Rough figures, taken from calculations and perturbed at random

Within approximate HSE06, the Ti_Hf-Y_Hf pair in monoclinic HfO2 is found to have a binding energy (attraction positive) for Ti_Hf(0) + Y_Hf(-1) → Ti_Hf–Y_Hf(-1) of 0.22 eV.